formula, symmetry, method, result
VB, "Cmcm, #63", ML-GGA-PBEsol, resistivity ρ at 300 K 9.7 μΩ cm
TiN, "Fm3̄m, #225", ML-r²SCAN, average linear thermal expansivity at T = 300 K 6.9 ppm/°C